Estimated by a model fitted to DFT

At the surrogate HSE06 level, the nearest-neighbour pair of the Cl_N substitutional defect and an interstitial C atom in wurtzite GaN shows a binding energy for Cl_N(+2) + C_i(-1) → Cl_N–C_i(+1) of 1.31 eV. At the surrogate HSE06 level, the Li_B-Na_B pair in zinc-blende BN (remark: shallow levels aren't counted) shows a 0/-1 ionization level above the VBM of 1.78 eV.